Surrogate-model predictions

- fcc Ac (111)/rhombohedral InSe (0001) interface: ML-predicted r²SCAN+rVV10 (remark: this method failed a lab check: work of separation) work of interfacial separation 1.6 J m-2
- Fd-3m MgCu2(111) on P42/mnm CoGa3(111): ML-predicted r²SCAN+rVV10 work of interfacial separation 2.5 J m-2
- P4/nmm LaCuOSe(101) on Pmn21 Cu2HgSiS4(110): ML-predicted r²SCAN+rVV10 work of interfacial separation 0.7 J m-2
- fcc Pd (111)/hexagonal MoC (10-10) interface: ML-predicted r²SCAN+rVV10 work of interfacial separation 4.6 J m-2
- Fd-3m Pd13Te3(100) on P63/mmc VP(10-10): ML-predicted r²SCAN+rVV10 work of interfacial separation 2.9 J m-2
- cubic HoTe (100)/cubic Cu3Au (100) interface: ML-predicted r²SCAN+rVV10 work of interfacial separation 2 J m-2
- orthorhombic LaRh (010)/hexagonal Ti (0001) interface: ML-predicted r²SCAN+rVV10 work of interfacial separation 2.8 J m-2
- cubic LiI (100)/cubic RbBr (100) interface: ML-predicted r²SCAN+rVV10 work of interfacial separation 0.2 J m-2
- hexagonal Ti (0001)/cubic FeCo (110) interface: ML-predicted r²SCAN+rVV10 work of interfacial separation 5.4 J m-2
- hexagonal Pt2Si3 (0001)/hexagonal LiPd (0001) interface: ML-predicted r²SCAN+rVV10 work of interfacial separation 3.1 J m-2
- Pm-3m RuAl(100) on Pm-3n V3Ge(100): ML-predicted r²SCAN+rVV10 work of interfacial separation 6 J m-2
- P-43m Cu3NbSe4(100) on I-4 ZnGa2Se4(100): ML-predicted r²SCAN+rVV10 work of interfacial separation 0.4 J m-2
- cubic KZnF3 (110)/double perovskite Ca3WO6 (010) interface: ML-predicted r²SCAN+rVV10 work of interfacial separation 1.9 J m-2
- Pm-3m Pd3Sn(110) on R3m BaTiO3(11-20): ML-predicted r²SCAN+rVV10 (remark: this method failed a lab check: work of separation) work of interfacial separation 1.2 J m-2
- tetragonal CoPt (001)/tetragonal MnAl (001) interface: ML-predicted r²SCAN+rVV10 work of interfacial separation 5 J m-2
- Mo (110)/Al-terminated LiAlO2 (101): ML-predicted r²SCAN+rVV10 (remark: this method failed a lab check: a work of adhesion's change between two substrates) work of separation (WoS) 2.1 J m-2